V2SnO6 [C2/m] | ML-DFT-HSE06 | estimated smallest direct gap 2.1 eV
HgCoAlAsF11 [P-1] | ML-r²SCAN+rVV10 | estimated smallest direct gap 1.5 eV
B12H22Tb2O23 [P1] | ML-DFT-HSE06 (remark: 4f levels left out) | estimated smallest direct gap 6.9 eV
CdSr2Li4Si2N6 [C2/m] | ML-DFT-HSE06 | estimated smallest direct gap 3.6 eV